Surrogate-model predictions

compound  method  remark  ideal work of separation [J m⁻²]
CoGa(110) [Pm-3m]/Pt(100) [Fm-3m] interface  ML-predicted r2SCAN+rVV10  -  4.3
Na2Se(111) [Fm-3m]/Sc2Si2O7(010) [C2/m] interface  ML-predicted r2SCAN+rVV10  -  1.2
YIr2(110) [Fd-3m]/IrO2(110) [P42/mnm] interface  ML-predicted r2SCAN+rVV10  -  3.4
Hf5Al3N(10-11) [P63/mcm]/RuAl(110) [Pm-3m] interface  ML-predicted r2SCAN+rVV10  -  3.8
Ru2Si(001) [Pnma]/KPrO2(10-14) [R-3m] interface  ML-predicted r2SCAN+rVV10  this method failed a lab check: work of separation  1
Sc2C(10-10) [P-3m1]/NaCl(100) [Fm-3m] interface  ML-predicted r2SCAN+rVV10  this method failed a lab check: work of separation  0.5
P6/mmm YGa2(10-11) on Fm-3m Cu(100)  ML-predicted r2SCAN+rVV10  -  2.5
Pmmn Cu3Al(100) on Pm-3m ZrRu(110)  ML-predicted r2SCAN+rVV10  -  3.8
Ti2O(0001) [P-3m1]/Ga2Te5(121) [I4/m] interface  ML-predicted r2SCAN+rVV10  this method failed a lab check: work of separation  3.2
Hf5Si3(10-10) [P63/mcm]/KZnF3(110) [Pm-3m] interface  ML-predicted r2SCAN+rVV10  this method failed a lab check: work of separation  2.2
Ti3AlN(100) [Pm-3m]/NaI(100) [Fm-3m] interface  ML-predicted r2SCAN+rVV10  this method failed a lab check: work of separation  0.4
R-3m PtCoO2(0001) on Pnma SrCaGe(001)  ML-predicted r2SCAN+rVV10  this method failed a lab check: work of separation  3.7